This document contains no calculations or measurements, only machine-learned estimates of what each named method would give. Some random noise has been added.

The predicted work of separation (relaxed, with the impurity staying on whichever surface gives the lower energy) for In(101)/La2SiO5(-101) with fluorine impurities at 1.1e15 cm⁻² between film and substrate (remark: this method failed a lab check: a work of adhesion's change between two substrates), using estimated r2SCAN+rVV10, is 1.2 J/m^2.
In this work, the segregation energy for iron at an interstitial site in the interfacial region of Sc3RuC4/Si(110) (remark: an idealized interface) at the estimated r²SCAN level is about -1.85 eV.
For Al3Sc(111) in contact with TiSi(001) across an interface containing 9.2e14 atoms/cm² of boron (remark: not checked against measurements), the estimated r²SCAN relaxed separation work (lower of the values for leaving the impurity on the film or on the substrate) is about 2.4 J/m^2.
This section concerns a defect pair of a P atom occupying an O lattice site and a Te atom occupying an O lattice site in fluorite ceric oxide, whose E_bind (neutral defects, energy cost of separating the pair) in estimated HSE is about 1.29 eV.
With estimated HSE, the binding energy (neutral defects, > 0 is attractive) for a W_Si-Li_i pair in zinc-blende SiGe (atomically ordered alloy) is about 1.68 eV.
This section concerns an interface holding 9.2 titanium atoms per square nanometre between Cu(001) and CaF2(111) (remark: this method failed a lab check: a work of adhesion's change between two substrates), whose relaxed interfacial work of separation in estimated r2SCAN+rVV10 is 1.44 J/m^2.
Estimated binding energy (positive if they attract) (between neutral defects) for interstitial Fe next to interstitial Na in diamond cubic Si (Fd-3m) (estimated HSE): about 0.9 eV.
Density functional theory with estimated r²SCAN puts the solute segregation energy (energy with the dopant at its preferred interface site less that with it in the semiconductor) for magnesium on a host lattice site at the plane of contact between Tm0.7Al0.3O0.91N0.39 and SiGe3(001) (remark: an idealized interface; a learned potential made the glass) at about -0.9 eV.
Modelling the S_i defect attached to a single Bi4V defect in Ge (germanium) (remark: all defects neutral) with estimated HSE, one finds that the interstitial-to-cluster binding energy is about 0.7 eV.
Within estimated r2SCAN+rVV10, the impurity-modified work of separation for the K(110)/Si-terminated La2SiO5(010) interface after the addition of a sheet density of 8.1e14 chlorine atoms per cm² (remark: this method failed a lab check: a work of adhesion's change between two substrates) comes to 0.7 J/m^2.
Evaluating the binding energy (positive if they attract) (between neutral defects) for the V_P-As_Ga complex in zincblende GaP with estimated HSE gives 3.0 eV.
Method: estimated r²SCAN; property: segregation energy (minimum dopant energy over interface sites minus its energy within the semiconductor); structure: interstitial chromium at an interface site in the K/Si(111) stack (remark: an idealized interface); value: -0.76 eV.
Evaluating the impurity-modified work of separation for Rh(111) bonded to LiNbO3(11-20) with fluorine impurities at 9.8e14 cm⁻² in between (remark: this method failed a lab check: a work of adhesion's change between two substrates) with estimated r2SCAN+rVV10 gives about 1.3 J/m^2.
The estimated r²SCAN data give the interface segregation energy (referenced to the dopant inside the semiconductor, negative if the best interface site attracts it) for an interface between Sr5Si3 and SiGe(001) containing one cobalt atom in an interstitial position (remark: an idealized interface) as -1.1 eV.
With exchange and correlation described by estimated r²SCAN, the work of separation (relaxed separated slabs minus the joined interface, per unit area, with the impurity on its preferred side) for W2C(111) coated with Ag(111), with a sheet density of 1.3e15 chlorine atoms per cm² at the boundary (remark: not checked against measurements) is 1.2 J/m^2.
What does estimated r²SCAN give for the segregation energy (dopant energy at the best interface site minus that inside the semiconductor) of a substitutional indium atom at the junction of Dy0.6Hf0.4O1.7 and SiGe3(001) (remark: an idealized interface; a learned potential made the glass)? -0.6 eV.
For a vacancy of Zn next to Ca on Zn's site in InGaZnO4 (P2/m, an ordered alloy), the binding energy (positive if they attract) (between neutral defects) at the estimated HSE level of theory is 0.0 eV.
Result for the Pt-Sc pair (Pt_i–Sc_Si) in zinc-blende SiGe (an ordered alloy), estimated HSE level, binding energy Eb (neutral defects, positive if bound): 2.2 eV.
